Compound & Symmetry & Theory & Bulk modulus K [GPa] \\
\hline
NaAu3S4 & C2/m & ML-r2SCAN & 24 \\